These calculated values have been blurred a little, so none is exact.

Approximate DFT-r2SCAN predicts the transition level above valence band (+3/0) for a carbon–yttrium defect pair (CN–YAl) in AlN to be 0.19 eV.
For the shift of the electron barrier for S for Si in the film (site 5, with 8 Ti and 1 Si as neighbours) at a contact of amorphous Ti0.50Si0.50 on Si, sample 3, the approximate r2SCAN (VASP, relaxed) value is 0.16 eV.
System: a nitrogen–nitrogen defect pair (N(i)–N(i)) in 4H-SiC; functional: approximate DFT-HSE06; transition level above valence band (0/-2): 3.25 eV.
In approximate DFT-r2SCAN, the segregation energy (from the interior of Al0.25Ga0.75As) associated with F as an interstitial at the interface of Al0.25Ga0.75As on GaAs(001) (1.56×10¹⁴ per cm²) is about 0.00 eV.
Property: binding energy (positive if they attract) (between neutral defects); system: a carbon–carbon defect pair (CB–CN) in h-BN; approximate DFT-HSE06 value: about 3.77 eV.
Property: lowest energy found relative to the nearest pair (charge -1, 4.5 Å apart); system: a beryllium–indium defect pair (BeGa–InGa) in GaN; approximate DFT-r2SCAN value: 0.2 eV.
